{"formula": "tetragonal NbCu2Hg2", "sg": "I4/mmm, #139", "xc": "ML-DFT-r2SCAN", "interband ε_2 at 0.75 eV": 35}
{"formula": "orthorhombic Y6Zr4Ge20Ir15Au5", "sg": "Pmmn, #59", "xc": "ML-DFT-r2SCAN", "F_vib(298 K) [meV/atom]": -31}
{"formula": "Mn4O4Se3", "sg": "Amm2", "xc": "ML-DFT-r2SCAN", "net magnetization [μB per atom]": 0.00}
{"formula": "trigonal Mg3Mo4Pt3O21", "sg": "P312, #149", "case": "substitutional Cl impurity at the O site (Cl_O)", "xc": "ML-r²SCAN with HSE06 band edges", "remark": "further charges may be stable", "(0/-1) thermodynamic transition level below the conduction band edge [eV]": 0.5}
{"formula": "monoclinic LaYAlCrO6", "sg": "P21/c, #14", "xc": "ML-r²SCAN+U", "shear wave velocity [km/s]": 4.2}
{"formula": "cubic Pr2Ho3Ni5Pb5", "sg": "F-43m, #216", "xc": "ML-DFT-r2SCAN", "interband ε_2 at 1.25 eV": 24}
{"formula": "cubic SrBi2O4", "sg": "Fd-3m, #227", "xc": "ML-DFT-r2SCAN", "F_vib(50 K) [meV/atom]": 43}
{"formula": "hexagonal Ca2TiPt3", "sg": "P63/mmc, #194", "xc": "ML-DFT-r2SCAN", "elastic stiffness C44 [GPa]": 29}